{"formula": "ZrSi39C40", "sg": "Pm", "case": "(010) surface", "xc": "ML-RPBE", "H adsorption energy (RPBE) [eV]": -0.9}
{"formula": "La10YGe2N5", "sg": "P21/c", "case": "(010) surface", "xc": "an ML model of the study of adsorption in HSE06 (starting from r2SCAN's structures)", "HSE06 ΔE_ads(O) [eV]": -2.9}
{"formula": "Sn4NiCl2", "sg": "Cmcm", "case": "(111) surface", "xc": "an ML model of the study of adsorption in HSE06 (starting from r2SCAN's structures)", "HSE06 ΔE_ads(S) [eV]": -0.5}
{"formula": "NiRu3P4", "sg": "Pm", "case": "(012) surface", "xc": "an ML model of the study of adsorption in HSE06 (starting from r2SCAN's structures)", "HSE06 ΔE_ads(H) [eV]": -0.5}
{"formula": "Cr4ZnAlC2 (10-10) surface", "sg": "P-6m2", "xc": "an ML model of the study of adsorption in HSE06+D4 (starting from r2SCAN's structures)", "CO adsorption energy (HSE06+D4) [eV]": -1.8}
{"formula": "Ti11Pd21 (111) surface", "sg": "P4/mmm", "xc": "ML-r2SCAN", "DFT-r2SCAN adsorption energy of atomic oxygen [eV]": -2.2}
{"formula": "CaY3GaS3", "sg": "Pm-3m", "case": "(100) surface", "xc": "ML-RPBE", "N adsorption energy (RPBE) [eV]": -0.2}
{"formula": "CuAlAu2 (102) surface", "sg": "P4/mmm", "xc": "ML-RPBE", "H adsorption energy (RPBE) [eV]": 0.1}
{"formula": "HfPdO4 (100) surface", "sg": "Cmmm", "xc": "ML-RPBE", "H adsorption energy (RPBE) [eV]": -2.0}
{"formula": "Ga7BSe20", "sg": "Cm", "case": "(33-1) surface", "xc": "ML-r2SCAN", "DFT-r2SCAN adsorption energy of atomic chlorine [eV]": -0.1}
{"formula": "BaTiSi2O7 (001) surface", "sg": "Pmmn", "xc": "ML-RPBE", "N adsorption energy (RPBE) [eV]": 2.8}
{"formula": "BaCaTi2O6 (001) surface", "sg": "P-1", "xc": "ML-r2SCAN", "DFT-r2SCAN adsorption energy of atomic chlorine [eV]": 0.7}
{"formula": "SbCuO2S6 (0001) surface", "sg": "R-3", "xc": "ML-RPBE", "N adsorption energy (RPBE) [eV]": 2.1}
{"formula": "MgCdSn2O6 (010) surface", "sg": "Pmc21", "xc": "an ML model of the study of adsorption in HSE06 (starting from r2SCAN's structures)", "HSE06 ΔE_ads(F) [eV]": 0.8}
{"formula": "Nb10Fe5Pd3Au8 (100) surface", "sg": "Pmm2", "xc": "an ML model of the study of adsorption in HSE06 (starting from r2SCAN's structures)", "HSE06 ΔE_ads(H) [eV]": -0.8}
{"formula": "Lu4Ti7Mn2O22 (010) surface", "sg": "Pc", "xc": "an ML model of the study of adsorption in HSE06+D4 (starting from r2SCAN's structures)", "OH adsorption energy (HSE06+D4) [eV]": -0.3}
{"formula": "Mo (110) surface", "xc": "ML-RPBE", "O adsorption energy (RPBE) [eV]": -1.4}
{"formula": "YRu2P2", "sg": "I4/mmm", "case": "(001) surface", "xc": "ML-RPBE", "E_ads of OH (RPBE) [eV]": -1.5}
{"formula": "ZnTi3N2 (10-11) surface", "sg": "P63/mmc", "xc": "ML-r2SCAN", "DFT-r2SCAN adsorption energy of atomic hydrogen [eV]": -1.2}
{"formula": "Rb3Bi5Cu2S10 (101) surface", "sg": "Pnnm", "xc": "ML-r2SCAN", "DFT-r2SCAN adsorption energy of atomic chlorine [eV]": -0.6}
{"formula": "Tm4Sn2TeSe (110) surface", "sg": "I41/amd", "xc": "ML-r2SCAN", "DFT-r2SCAN CO adsorption energy [eV]": -1.1}
{"formula": "Fe5As6 (010) surface", "sg": "Cmmm", "xc": "an ML model of the study of adsorption in HSE06 (starting from r2SCAN's structures)", "HSE06 adsorption energy of H2O [eV]": -0.3}
{"formula": "ScNi2As2 (112) surface", "sg": "P4/nmm", "xc": "ML-r2SCAN", "DFT-r2SCAN adsorption energy of atomic hydrogen [eV]": -0.4}
{"formula": "CaPd2Sn3 (11-3) surface", "sg": "C2/m", "xc": "ML-RPBE", "E_ads of OH (RPBE) [eV]": -0.7}